{"formula": "Be4Mo2CN4", "sg": "R3m", "xc": "ML-r²SCAN", "predicted derivative of the smallest direct gap with respect to ln V [eV]": -0.9}